# Predictions of a model fitted to DFT for known or invented materials (not calculations)

KNbO3(100)/Na2O(110) stack
functional: ML-r2SCAN+rVV10 with HSE06 band edges
valence band discontinuity ΔEv (positive if higher in KNbO3): -1.32 eV

cubic CdSe(110)/SrF2(110) stack
functional: ML-r2SCAN+rVV10 with HSE06 band edges
valence band discontinuity ΔEv (positive if higher in CdSe): 4.12 eV